Values estimated by a neural network for possibly hypothetical materials (not simulated directly):

Calculations on Ti3Mo on amorphous ZrO2 with 7 O/nm² between them with ML-r²SCAN (remark: a learned potential made the glass) yield a unrelaxed work of separation of 3.51 J/m². Calculations on Pnma LaYO3(100) on P21/m In6S7(100) with ML-r2SCAN+rVV10 with HSE06 band edges yield a valence offset (film less substrate) of -2.40 eV.